Estimated by a model fitted to DFT

estimated r²SCAN+rVV10 predicts that K$_2$O(110) (Fm$\bar{3}$m) grown on ZrS$_3$(001) (P2$_1$/m) has an ideal work of separation (W$_{sep}$) of 0.48 J/m2.
estimated r²SCAN+rVV10 predicts that YNi$_2$(111) (Fd$\bar{3}$m) grown on Hf$_3$Te$_2$(001) (I4/mmm) has an ideal work of separation (W$_{sep}$) of 1.52 J/m2.
estimated r²SCAN+rVV10 predicts that Be(0001) (P6$_3$/mmc) grown on Sb$_2$Te(0001) (P$\bar{3}$m1) has an ideal work of separation (W$_{sep}$) of 0.68 J/m2.
estimated r²SCAN+rVV10 predicts that ScPd$_3$(100) (Pm$\bar{3}$m) grown on Ni(111) (Fm$\bar{3}$m) has an ideal work of separation (W$_{sep}$) of 3.94 J/m2.
estimated r²SCAN+rVV10 predicts that TiSi(001) (Pnma) grown on Ba$_2$ZnAs$_2$(110) (Ibam) (remark: this method failed a lab check: work of separation) has an ideal work of separation (W$_{sep}$) of 1.11 J/m2.
estimated r²SCAN+rVV10 predicts that CaF$_2$(111) (fluorite structure) with a Cu(111) overlayer (remark: this method failed a lab check: a work of adhesion's change between two substrates) has a separation work of 0.45 J/m2.
estimated r²SCAN+rVV10 gives MoSe$_2$(0001) (P6$_3$/mmc) grown on BaCu$_2$O$_2$(100) (I4$_1$/amd) an ideal work of separation (W$_{sep}$) of 0.57 J/m2.
estimated r²SCAN+rVV10 gives Sb(0001) (R$\bar{3}$m) grown on Sn(101) (I4$_1$/amd) an ideal work of separation (W$_{sep}$) of 0.57 J/m2.
estimated r²SCAN+rVV10 gives Ti$_5$Si$_3$(10$\bar{1}$0) (P6$_3$/mcm) grown on GeTe(111) (Fm$\bar{3}$m) (remark: this method failed a lab check: work of separation) an ideal work of separation (W$_{sep}$) of 2.65 J/m2.
estimated r²SCAN+rVV10 predicts that Nb$_6$C$_5$(110) (C2/m) grown on Ga$_2$Te$_5$(100) (I4/m) (remark: this method failed a lab check: work of separation) has an ideal work of separation (W$_{sep}$) of 2.09 J/m2.
estimated r²SCAN+rVV10 gives TbMg(100) (Pm$\bar{3}$m) grown on Ba$_4$Sb$_2$O(001) (I4/mmm) (remark: this method failed a lab check: work of separation) an ideal work of separation (W$_{sep}$) of 1.14 J/m2.
estimated r²SCAN+rVV10 gives CoPt(100) (P4/mmm) grown on LaRu$_2$(111) (Fd$\bar{3}$m) an ideal work of separation (W$_{sep}$) of 3.6 J/m2.
estimated r²SCAN+rVV10 predicts that CaCO$_3$(10$\bar{1}$4) (calcite structure) with a TiN(001) overlayer (remark: this method failed a lab check: a work of adhesion's change between two substrates) has a separation work of 0.77 J/m2.
estimated r²SCAN+rVV10 predicts that YbPd(110) (Pm$\bar{3}$m) grown on CuInS$_2$(101) (I$\bar{4}$2d) (remark: this method failed a lab check: work of separation) has an ideal work of separation (W$_{sep}$) of 2.19 J/m2.
estimated r²SCAN+rVV10 gives Y$_2$C(0001) (R$\bar{3}$m) grown on Lu(10$\bar{1}$1) (P6$_3$/mmc) an ideal work of separation (W$_{sep}$) of 2.09 J/m2.
estimated r²SCAN+rVV10 gives Mo(111) (Im$\bar{3}$m) grown on BaAl$_2$O$_4$(0001) (P6$_3$22) (remark: this method failed a lab check: work of separation) an ideal work of separation (W$_{sep}$) of 1.68 J/m2.